Values estimated by a neural network for possibly hypothetical materials (not first-principles results).

We ran ML-r²SCAN on La8CoAuIr2 in Pm and found that its lowest plasma frequency is 1.7 eV. We ran ML-r²SCAN on RhRuMoAl in No. 47 and found that its lowest plasma frequency is 4.1 eV. When Ba4In3Ni4Sb8Pd in I-4m2 is calculated with ML-r2SCAN+rVV10, the lowest plasma frequency is 1.7 eV. When Al9Co2 in No. 14 is calculated with ML-r²SCAN, the lowest plasma frequency is 2.6 eV. When PtGa in No. 36 is calculated with ML-r²SCAN, the lowest plasma frequency is 3.6 eV. We ran ML-r²SCAN on Pd4Ag7In2Li2Ba in No. 38 and found that its lowest plasma frequency is 3.8 eV. We ran ML-r²SCAN on Ba3Ni4Al2 in C2/m and found that its lowest plasma frequency is 1.7 eV. When RhCaBa3 in No. 12 is calculated with ML-r²SCAN, the lowest plasma frequency is 1.6 eV. When GaHfNi2 in No. 194 is calculated with ML-r²SCAN, the lowest plasma frequency is 3.4 eV. When Ga4Pt3RhSr2 in No. 115 is calculated with ML-r²SCAN, the lowest plasma frequency is 3.2 eV. When Pb3AgPd4Sr2 in No. 115 is calculated with ML-r2SCAN+rVV10, the lowest plasma frequency is 3.5 eV. When La2AsAl9 in I4/mmm is calculated with ML-r²SCAN, the lowest plasma frequency is 3.8 eV. We ran ML-r²SCAN on Ni2Ca6As in No. 71 and found that its lowest plasma frequency is 1.5 eV. We ran ML-r²SCAN on Pd4Ga2GeSb3 in No. 115 and found that its lowest plasma frequency is 4.4 eV. When Ga6Zn4Y in No. 187 is calculated with ML-r²SCAN, the lowest plasma frequency is 4.8 eV. When Y4Pt3Cu in Pm is calculated with ML-r²SCAN, the lowest plasma frequency is 2.8 eV. We ran ML-r²SCAN on Pd3Zn2Pt in P4/mmm and found that its lowest plasma frequency is 5.3 eV. We ran ML-r²SCAN on AlGa2Cu9 in No. 123 and found that its lowest plasma frequency is 8.2 eV. When ZnPt2Ca5 in No. 55 is calculated with ML-r²SCAN, the lowest plasma frequency is 2.4 eV. When Zr2TiAl2Ni3 in Immm is calculated with ML-r²SCAN, the lowest plasma frequency is 1.9 eV. When Al2In2Ca in No. 139 is calculated with ML-r²SCAN, the lowest plasma frequency is 3.0 eV. We ran ML-r²SCAN on IrVTaTi in No. 47 and found that its lowest plasma frequency is 3.7 eV. We ran ML-r²SCAN on Ag2PdLa5 in No. 55 and found that its lowest plasma frequency is 1.9 eV. When Zn8Cu4Rh in No. 139 is calculated with ML-r²SCAN, the lowest plasma frequency is 5.1 eV.